Estimates, from a fitted model

# ML-estimated static dielectric constant ε(0); ML-estimated Debye temperature [K]; ML-estimated highest zone-centre phonon frequency [cm-1]; ML-estimated heat conductivity [W/(m K)]; ML-estimated bulk modulus K [GPa]
LaSr4B3O10: 11.2 400 1300 1.48 90
CoCl: 6.9 220 290 3.85 30
BiLaO3 (R-3c, no. 167): 41.2 260 590 1.48 73
BiRhO3: 29.6 350 620 3.80 160
Lu0.99Ca0.01ZnO3: 13.6 400 660 6.8 160
SrH4BrAsO6: 7.4 310 2500 0.99 40
InSbO4: 12.3 500 800 29.7 190
LiF2: 6.6 420 650 3.31 34